## B16H10CuN12 (#2)
ML-r2SCAN+rVV10 results
hole effective mass m_h*: 7.0 m_0

## Cr4GaN2 (#63), (130)-oriented surface
an ML model of the study of adsorption in HSE06+D4 (starting from r2SCAN's structures) results
H* adsorption energy ΔE_ads (hybrid DFT, HSE06+D4): -0.73 eV